Within ML-r2SCAN+rVV10, a (11-3) slab of Rh2In5 (C2/m, #12) is found to have a surface energy of 1.1 J/m2. Si and Mn on each other's sites in MnSi (P213) (charge: 0) was studied in ML-DFT (r2SCAN), where its defect formation energy E_form of a closely spaced antisite pair equals 2.7 eV. Within ML-DFT (r2SCAN), LiY4Co3C4 (Fmmm, #69) is found to have an incompressibility of 110 GPa. In2GaCo4Ir (P4/nmm, #129) was studied in ML-DFT (r2SCAN), where its shear modulus of elasticity equals 64 GPa. monolayer MoSSe (Se side down) on MoSi2(110) was studied in ML-r2SCAN+rVV10 with HSE06 band edges (remark: this method failed a lab check), where its barrier height Φ_Bn equals 0.7 eV. Within ML-r2SCAN+rVV10 with HSE06 band edges, tetragonal CuBSe2(101) covered by monoclinic SrSiO3(11-1) is found to have a band offset VBM(SrSiO3) − VBM(CuBSe2) of -3.6 eV. P solute in Al at 450 K was studied in ML-DFT (r2SCAN), where its grain boundary segregation free energy equals -0.6 eV. S on Cu's site in CuBS2 (R3c) was studied in ML-r2SCAN+rVV10 with HSE06 band edges (remark: further charges may be stable), where its (-1/0) acceptor level above the valence band equals 0.9 eV. Within ML-r2SCAN with HSE06 band edges, a substitutional magnesium impurity at the aluminum site in Al2O3 (C2/m, #12) (remark: further charges may be stable) is found to have a (-1/0) acceptor level above the valence band of 1.4 eV. A (101) slab of Ti16GeSi31 (C2, #5) was studied in ML-DFT (r2SCAN), where its surface energy equals 1.8 J/m2. Within ML-hybrid DFT (HSE06), a (10-10) slab of Al3BC3 (P-3c1, #165) (from the bulk band edges) is found to have an ionisation energy of 4.8 eV. Zn migration by the vacancy mechanism in Zn2C3 (C2/m) (charge: 2, path: the easiest) was studied in ML-HSE06 on a learned potential's paths, where its diffusion barrier equals 0.7 eV. bilayer LiReO2F4 was studied in ML-r2SCAN+rVV10 (remark: this method failed a lab check), where its work of adhesion (W_ad) equals 0.30 J/m2. Nb3Ru on a HfO2 substrate was studied in ML-DFT (r2SCAN) (remark: a learned potential made the glass; this method failed a lab check), where its EWF equals 3.8 eV. Within ML-DFT (r2SCAN), a Cu3Se2 contact on GaAs(110) is found to have an areal energy density of the interface of 0.5 J/m2. A neutral rhodium vacancy defect in La2FeRh3Ge4 (P-4m2, #115) (Rh-rich) was studied in ML-DFT (r2SCAN), where its ΔE_f equals 1.7 eV.